Predictions of a model fitted to DFT for possibly hypothetical materials (not calculations)

C12H16As6O20Zn (P-1) was studied in ML-r2SCAN with spin–orbit coupling, where its coefficient α of the SOC-induced valence-band spin splitting equals 0.0000 eV Å.
Within ML-r2SCAN with spin–orbit coupling, Cs3AgO2 (R-3c) is found to have a coefficient α of the SOC-induced valence-band spin splitting of 0.0000 eV Å.
Sc$_6$GeSe$_{10}$ (R-3m) was studied in ML-r2SCAN with spin–orbit coupling, where its coefficient α of the SOC-induced valence-band spin splitting equals 0.0000 eV Å.
Within ML-r2SCAN with spin–orbit coupling, N$_{40}$H$_{24}$O$_2$ (P-1) is found to have a coefficient α of the SOC-induced valence-band spin splitting of 0.0000 eV Å.
InGa$_2$Se$_4$ (Cc) was studied in ML-r2SCAN with spin–orbit coupling, where its coefficient α of the SOC-induced valence-band spin splitting equals 0.1674 eV Å.
C$_5$H$_6$BiCl$_4$N (Cc) was studied in ML-r2SCAN with spin–orbit coupling, where its coefficient α of the SOC-induced valence-band spin splitting equals 0.1013 eV Å.
SrSn$_4$Te$_5$ (I4/mmm) was studied in ML-r2SCAN with spin–orbit coupling, where its coefficient α of the SOC-induced valence-band spin splitting equals 0.0000 eV Å.
hydrogen selenide (Pbcm) was studied in ML-r2SCAN with spin–orbit coupling, where its coefficient α of the SOC-induced valence-band spin splitting equals 0.0000 eV Å.
K3HClF (P21/m) was studied in ML-r2SCAN with spin–orbit coupling, where its coefficient α of the SOC-induced valence-band spin splitting equals 0.0000 eV Å.
Within ML-r2SCAN with spin–orbit coupling, hydrogen sulfide (Pbcm) is found to have a coefficient α of the SOC-induced valence-band spin splitting of 0.0000 eV Å.
Within ML-r2SCAN with spin–orbit coupling, C13H12AuN3S2 (P-1, triclinic) is found to have a coefficient α of the SOC-induced valence-band spin splitting of 0.0000 eV Å.
NaYGe$_2$O$_6$ (C2/c) was studied in ML-r2SCAN with spin–orbit coupling, where its coefficient α of the SOC-induced valence-band spin splitting equals 0.0000 eV Å.